Q: What does ML-r²SCAN give for the Al3Co–a-Al2O3 interface, with 7 O/nm² at the interface (remark: a learned potential made the glass; this method failed a lab check)?
A: The EWF is 3.6 eV.

Task: estimate the ML-r²SCAN result for the Co3Bi–a-HfO2 interface (remark: a learned potential made the glass; this method failed a lab check).
Answer: EWF 4.3 eV

Task: estimate the ML-r²SCAN result for the Ti3Be–a-ZrO2 interface, with 2 O/nm² at the interface (remark: a learned potential made the glass; this method failed a lab check).
Answer: EWF 3.7 eV

Task: estimate the ML-r²SCAN result for the Tc3Cu–a-HfO2 interface, with 2 O/nm² at the interface (remark: a learned potential made the glass; this method failed a lab check).
Answer: EWF 4.4 eV

Task: estimate the ML-r²SCAN result for the Ti3Si–a-SiO2 interface (remark: a learned potential made the glass; this method failed a lab check).
Answer: EWF 3.9 eV

Task: estimate the ML-r²SCAN result for the NbW–a-HfO2 interface, with 2 O/nm² at the interface (remark: a learned potential made the glass; this method failed a lab check).
Answer: EWF 3.9 eV

Q: What does ML-r²SCAN give for crystalline HfNiC2 on amorphous ZrO2 with 7 O/nm² between them (remark: a learned potential made the glass; this method failed a lab check)?
A: The EWF is 3.9 eV.

Q: What does ML-r²SCAN give for the Ti3Ni–a-Al2O3 interface, with 2 O/nm² at the interface (remark: a learned potential made the glass; this method failed a lab check)?
A: The EWF is 3.7 eV.